crystal; symmetry; functional; E_form [eV atom⁻¹]
Ca6Y2In2Ga2O15; R3; ML-r2SCAN; -2.84